compound, space group, theory, remark, result
AlAs0.875P0.125/Al0.25Ga0.75As on Al0.8125Ga0.1875As(110), -, ML-HSE06 with spin–orbit coupling, this method failed a lab check, barrier height for holes going from the first layer to the second layer -0.49 eV
Ni(NS3)2·6H2O, "P-1, #2", ML-r2SCAN+U+rVV10, -, ΔHf -0.65 eV atom⁻¹